Task: estimate the ML-r2SCAN result for Ca3Ga4C6 in P6/mmm.
Answer: imaginary dielectric function ε<sub>2</sub> (interband only) at 5 eV 6.1